Crystal, Functional, Remark, Result
a-Ti₀.₆Sc₀.₄O₁.₃₁N₀.₃₃–GaN interface, ML-r2SCAN with hybrid band edges, a learned potential made the glass; this method failed a lab check, "conduction band offset (CBO, Ti₀.₆Sc₀.₄O₁.₃₁N₀.₃₃ minus GaN) 0.49 eV"
amorphous SrMgO2 on GaN, ML-r2SCAN with hybrid band edges, a learned potential made the glass; this method failed a lab check, "conduction band offset (CBO, SrMgO₂ minus GaN) 1.17 eV"
amorphous Y0.6Nb0.4O1.16N0.5 on GaN, ML-r2SCAN with hybrid band edges, a learned potential made the glass; this method failed a lab check, "conduction band offset (CBO, Y₀.₆Nb₀.₄O₁.₁₆N₀.₅ minus GaN) 0.70 eV"
amorphous Nb0.8Ge0.2O2.06N0.23 on 4H-SiC, ML-r2SCAN with hybrid band edges, a learned potential made the glass; this method failed a lab check, "conduction band offset (CBO, Nb₀.₈Ge₀.₂O₂.₀₆N₀.₂₃ minus 4H-SiC) -0.19 eV"
a-ScO₁.₀₉N₀.₂₇–GaN interface, ML-r2SCAN with hybrid band edges, a learned potential made the glass; this method failed a lab check, "conduction band offset (CBO, Sc₁O₁.₀₉N₀.₂₇ minus GaN) 1.25 eV"
a-Al₀.₅Dy₀.₅O₁.₀₉N₀.₂₇–InAs interface, ML-r2SCAN with hybrid band edges, a learned potential made the glass; this method failed a lab check; 4f levels left out, "conduction band offset (CBO, Al₀.₅Dy₀.₅O₁.₀₉N₀.₂₇ minus InAs) 3.06 eV"
a-Sn₀.₈Al₀.₂O₁.₃₈N₀.₃₅–1L MoS₂ interface, ML-r2SCAN with hybrid band edges, a learned potential made the glass; this method failed a lab check, "conduction band offset (CBO, Sn₀.₈Al₀.₂O₁.₃₈N₀.₃₅ minus MoS₂) -0.31 eV"
a-Hf₀.₈Er₀.₂O₁.₉–4H-SiC interface, ML-r2SCAN with hybrid band edges, a learned potential made the glass; this method failed a lab check; 4f levels left out, "conduction band offset (CBO, Hf₀.₈Er₀.₂O₁.₉ minus 4H-SiC) 0.75 eV"
a-Zn₀.₉Ho₀.₁O₁.₀₅–GaN interface, ML-r2SCAN with hybrid band edges, a learned potential made the glass; this method failed a lab check; 4f levels left out, "conduction band offset (CBO, Zn₀.₉Ho₀.₁O₁.₀₅ minus GaN) -0.56 eV"
a-BN–3C-SiC interface, ML-r2SCAN with hybrid band edges, a learned potential made the glass; this method failed a lab check, "conduction band offset (CBO, BN minus 3C-SiC) 3.28 eV"
a-Al₀.₇Si₀.₃ON₀.₄₃–1L WS₂ interface, ML-r2SCAN with hybrid band edges, a learned potential made the glass; this method failed a lab check, "conduction band offset (CBO, Al₀.₇Si₀.₃O₁N₀.₄₃ minus WS₂) 1.75 eV"
a-Tb₀.₈B₀.₂O₀.₃₃N₀.₇₈–In₂AsP interface, ML-r2SCAN with hybrid band edges, a learned potential made the glass; this method failed a lab check; 4f levels left out, "conduction band offset (CBO, Tb₀.₈B₀.₂O₀.₃₃N₀.₇₈ minus In₂AsP) 1.71 eV"
amorphous Al0.6Hf0.4O1.7 on Ga2AsSb, ML-r2SCAN with hybrid band edges, a learned potential made the glass; this method failed a lab check, "conduction band offset (CBO, Al₀.₆Hf₀.₄O₁.₇ minus Ga₂AsSb) 2.74 eV"
a-Al₀.₆B₀.₄O₁.₅–GaN interface, ML-r2SCAN with hybrid band edges, a learned potential made the glass; this method failed a lab check, "conduction band offset (CBO, Al₀.₆B₀.₄O₁.₅ minus GaN) 3.55 eV"
a-Lu₀.₆Ga₀.₄O₁.₅–GaN interface, ML-r2SCAN with hybrid band edges, a learned potential made the glass; this method failed a lab check, "conduction band offset (CBO, Lu₀.₆Ga₀.₄O₁.₅ minus GaN) 1.01 eV"
a-B₀.₆Al₀.₄O₀.₉₁N₀.₃₉–GaN interface, ML-r2SCAN with hybrid band edges, a learned potential made the glass; this method failed a lab check, "conduction band offset (CBO, B₀.₆Al₀.₄O₀.₉₁N₀.₃₉ minus GaN) 3.53 eV"
a-Al₀.₅Pr₀.₅O₁.₂₉N₀.₁₄–InAs interface, ML-r2SCAN with hybrid band edges, a learned potential made the glass; this method failed a lab check; 4f levels left out, "conduction band offset (CBO, Al₀.₅Pr₀.₅O₁.₂₉N₀.₁₄ minus InAs) 3.23 eV"
a-La₀.₇Zn₀.₃O₁.₁₆N₀.₁₃–3C-SiC interface, ML-r2SCAN with hybrid band edges, a learned potential made the glass; this method failed a lab check, "conduction band offset (CBO, La₀.₇Zn₀.₃O₁.₁₆N₀.₁₃ minus 3C-SiC) 1.88 eV"
a-Mg₀.₈Y₀.₂O₁.₁–4H-SiC interface, ML-r2SCAN with hybrid band edges, a learned potential made the glass; this method failed a lab check, "conduction band offset (CBO, Mg₀.₈Y₀.₂O₁.₁ minus 4H-SiC) -0.12 eV"
a-Ta₀.₈Si₀.₂O₂.₀₆N₀.₂₃–1L MoS₂ interface, ML-r2SCAN with hybrid band edges, a learned potential made the glass; this method failed a lab check, "conduction band offset (CBO, Ta₀.₈Si₀.₂O₂.₀₆N₀.₂₃ minus MoS₂) 1.06 eV"
a-Nb₀.₅Si₀.₅O₁.₆₄N₀.₄₁–GaN interface, ML-r2SCAN with hybrid band edges, a learned potential made the glass; this method failed a lab check, "conduction band offset (CBO, Nb₀.₅Si₀.₅O₁.₆₄N₀.₄₁ minus GaN) 1.07 eV"
a-Ta₀.₈La₀.₂O₂.₃–4H-SiC interface, ML-r2SCAN with hybrid band edges, a learned potential made the glass; this method failed a lab check, "conduction band offset (CBO, Ta₀.₈La₀.₂O₂.₃ minus 4H-SiC) 0.38 eV"
a-Ga₀.₇B₀.₃O₁.₂₉N₀.₁₄–GaN interface, ML-r2SCAN with hybrid band edges, a learned potential made the glass; this method failed a lab check, "conduction band offset (CBO, Ga₀.₇B₀.₃O₁.₂₉N₀.₁₄ minus GaN) 1.22 eV"
a-YO₁.₀₉N₀.₂₇–SiGe interface, ML-r2SCAN with hybrid band edges, a learned potential made the glass; this method failed a lab check, "conduction band offset (CBO, Y₁O₁.₀₉N₀.₂₇ minus SiGe) 1.45 eV"
a-NiSiO₃–GaN interface, ML-r2SCAN with hybrid band edges, a learned potential made the glass; this method failed a lab check, "conduction band offset (CBO, NiSiO₃ minus GaN) 2.81 eV"
a-Tb₀.₉Ti₀.₁O₀.₉₄N₀.₄–4H-SiC interface, ML-r2SCAN with hybrid band edges, a learned potential made the glass; this method failed a lab check; 4f levels left out, "conduction band offset (CBO, Tb₀.₉Ti₀.₁O₀.₉₄N₀.₄ minus 4H-SiC) -0.26 eV"
a-BaMgO₂–GaN interface, ML-r2SCAN with hybrid band edges, a learned potential made the glass; this method failed a lab check, "conduction band offset (CBO, BaMgO₂ minus GaN) 1.20 eV"
a-Nd₀.₈Ti₀.₂O₁.₆–GaN interface, ML-r2SCAN with hybrid band edges, a learned potential made the glass; this method failed a lab check; 4f levels left out, "conduction band offset (CBO, Nd₀.₈Ti₀.₂O₁.₆ minus GaN) 1.57 eV"
amorphous GaLuO3 on monolayer MoS2, ML-r2SCAN with hybrid band edges, a learned potential made the glass; this method failed a lab check, "conduction band offset (CBO, GaLuO₃ minus MoS₂) 1.88 eV"
a-Sc₀.₇Ti₀.₃O₁.₄₁P₀.₁₆–GaN interface, ML-r2SCAN with hybrid band edges, a learned potential made the glass; this method failed a lab check, "conduction band offset (CBO, Sc₀.₇Ti₀.₃O₁.₄₁P₀.₁₆ minus GaN) 1.43 eV"
a-Ho₀.₈Ta₀.₂O₁.₇–Si interface, ML-r2SCAN with hybrid band edges, a learned potential made the glass; this method failed a lab check; 4f levels left out, "conduction band offset (CBO, Ho₀.₈Ta₀.₂O₁.₇ minus Si) 1.56 eV"
a-ScS₁.₂₉N₀.₁₄–GaN interface, ML-r2SCAN with hybrid band edges, a learned potential made the glass; this method failed a lab check, "conduction band offset (CBO, Sc₁S₁.₂₉N₀.₁₄ minus GaN) 0.93 eV"